Machine-learning estimates, not calculations

formula & functional & ideal work of separation [J m⁻²] \\
\hline
Cr (110) (Im-3m) on a Rh (100) (Fm-3m) substrate & surrogate r2SCAN+rVV10 & 5.55 \\